Estimates, from a fitted model

For each compound: ML-estimated characteristic Debye temperature [K]; ML-estimated bulk modulus B [GPa]; ML-estimated total thermal conductivity [W m⁻¹ K⁻¹]; ML-estimated melting point [K]
Ru₂BaP₂ is 322 86 18.8 1800
Y₂BaSe₄ is 239 55 1.53 1800
Fe₀.₇V₀.₃Pd is 363 177 24.2 1600
HfPr is 174 51 11.8 1600
Ta1.03Si0.2Se1.8 is 236 85 1.56 1800
Mg₀.₉₉Pt₀.₀₁Pd₁.₂₅Sb is 273 90 29.2 1300
YNi₃.₂Ga₁.₈ is 378 125 17.6 1500
In₁₇S₁₅ is 212 34.9 2.84 1100